Rough figures, taken from calculations and perturbed at random

Calculations on O on N's site next to interstitial H in h-BN in P63/mmc with approximate DFT-HSE06 yield a (+/0) CTL above the VBM of 0.18 eV.

Calculations on Al-site C complexed with Al-site La (CAl–LaAl) in α-Al2O3 in R-3c, No. 167 with approximate DFT-HSE06 yield a (-/2-) CTL above the VBM of 5.55 eV.

With approximate DFT-HSE06, we obtain for N on O's site next to Ti on Mg's site in MgO in Fm-3m a (0/-) CTL below the CBM of 0.64 eV.

Calculations on N-site C complexed with Al-site Zr (CN–ZrAl) in wurtzite AlN with approximate DFT-HSE06 (remark: C_N–Zr_Al(+4) may not be converged) yield a binding energy ((C_N–Zr_Al)^4+ formed from C_N^3+ + Zr_Al^+, energy cost of separating the pair) of -0.62 eV.

Calculations on Ga-site Fe complexed with a F interstitial (Fe_Ga–F_i) in wurtzite GaN in P63mc, No. 186 with approximate DFT-HSE06 (remark: Fe_Ga–F_i(+1) can rearrange into a lower defect; Fe_Ga–F_i can rearrange into a lower defect; F_i can rearrange into a lower defect) yield a binding energy (E_F at the VBM, energy cost of separating the pair) of 0.1 eV.

With approximate DFT-r2SCAN, we obtain for vanadium interstitial migration in bulk 2H-WS2 (doubly positive, unpaired electrons: 3) (remark: r2SCAN's barrier changed by -0.15 eV from the smaller supercell to the larger, so it may not be converged in the cell's size) a migration energy barrier E_m parallel to the (0 0 1) plane of 1.54 eV.

With approximate DFT-HSE06, we obtain for Ca-site La complexed with F-site O (LaCa–OF) in fluorite CaF2 (remark: the host may rearrange around La_Ca–O_F(+2); the host may rearrange around O_F(+1)) a binding energy ((La_Ca–O_F)^2+ formed from La_Ca^+ + O_F^+, energy cost of separating the pair) of -0.51 eV.

With approximate DFT-HSE06, we obtain for Zn-site Si complexed with an O vacancy (SiZn–VO) in wurtzite ZnO a binding energy (neutral pair from neutral constituents, energy cost of separating the pair) of -1.11 eV.

Calculations on S-site C complexed with a S vacancy (CS–VS) in molybdenite (MoS2) in P63/mmc, No. 194 with approximate DFT-HSE06 yield a binding energy ((C_S–V_S)^- formed from C_S^- + V_S^0, energy cost of separating the pair) of 1.02 eV.

Calculations on C-site O complexed with an O interstitial (O_C–O_i) in 4H-SiC in P63mc, No. 186 with approximate DFT-HSE06 yield a binding energy (neutral pair from neutral constituents, energy cost of separating the pair) of 4.54 eV.

Calculations on Si on B's site next to a vacancy of B in cubic BAs in F-43m with approximate DFT-HSE06 yield a binding energy ((Si_B–V_B)^- formed from Si_B^+ + V_B^2-, energy cost of separating the pair) of 1.1 eV.

With approximate DFT-HSE06, we obtain for substitutional Ga complexed with a native Si interstitial (Ga_Si–Si_i) in diamond cubic Si in Fd-3m, No. 227 (remark: Ga_Si–Si_i(+1) has rearranged away from the named sites) a binding energy (E_F at the VBM, energy cost of separating the pair) of 1.95 eV.

Calculations on O-site C complexed with Hf-site Y (CO–YHf) in monoclinic HfO2 in P21/c, No. 14 with approximate DFT-HSE06 yield a binding energy ((C_O–Y_Hf)^3+ formed from C_O^4+ + Y_Hf^-, energy cost of separating the pair) of 0.89 eV.

Calculations on F interstitial migration in β-Ga2O3 (singly negative) with approximate DFT-r2SCAN yield a ΔE_m ([0 1 0] direction) of 0.39 eV.

With approximate DFT-HSE06, we obtain for Hf-site W complexed with a H interstitial (W_Hf–H_i) in ordered Hf0.5Zr0.5O2 in Pc, No. 7 (chemically ordered alloy) a binding energy ((W_Hf–H_i)^2+ formed from W_Hf^+ + H_i^+, energy cost of separating the pair) of 0 eV.

Calculations on P interstitial migration in bixbyite Y2O3 (singly negative) with approximate DFT-r2SCAN yield an E_mig for 3D diffusion of 0.88 eV.

Calculations on Ru interstitial migration in rhombohedral LiTaO3 (net charge +4, unpaired electrons: 2) with approximate DFT-HSE06 (remark: In r2SCAN the search met a form with two or more host atoms on other elements' sites, 1.9 eV under the path's top) yield an E_mig for 3D diffusion of 3.25 eV.

With approximate DFT-HSE06, we obtain for a vacancy of Si next to interstitial H in Si2N2O in Cmc21 (remark: the host may rearrange around v_Si–H_i(0); v_Si–H_i(0) may not be converged; v_Si can rearrange into a lower defect) a binding energy (neutral pair from neutral constituents, energy cost of separating the pair) of 4.66 eV.

With approximate DFT-HSE06, we obtain for O-site F complexed with O-site N (FO–NO) in rutile SnO2 (remark: F_O–N_O(+6) can rearrange into a lower defect; F_O–N_O(+6) may not be converged; F_O–N_O(+5) may not be converged; the host may rearrange around F_O–N_O(+5); the host may rearrange around F_O–N_O(+6)) a (6+/5+) CTL above the VBM of 0.41 eV.

With approximate DFT-HSE06, we obtain for O-site N complexed with Ge-site P (NO–PGe) in α-quartz GeO2 in P3121, No. 152 a (+/0) CTL above the VBM of 1.86 eV.

With approximate DFT-HSE06, we obtain for C on O's site next to Cl on O's site in monoclinic ZrO2 in P21/c (remark: the host may rearrange around C_O–Cl_O(+7); C_O–Cl_O(+7) may not be converged; a level of C_O–Cl_O may be missing) a (7+/4+) CTL above the VBM of 2.37 eV.

With approximate DFT-HSE06, we obtain for Zn-site Li complexed with Se-site N (LiZn–NSe) in zinc-blende ZnSe a binding energy (neutral pair from neutral constituents, energy cost of separating the pair) of 0.28 eV.

With approximate DFT-r2SCAN, we obtain for B migration by the interstitial mechanism in Sc2O3 in Ia-3 (bixbyite, charge +3) an E_mig for 3D diffusion of 1.85 eV.

With approximate DFT-HSE06, we obtain for substitutional Ge complexed with substitutional O (GeC–OC) in diamond (C) a binding energy ((Ge_C–O_C)^2+ formed from Ge_C^0 + O_C^2+, energy cost of separating the pair) of 2.07 eV.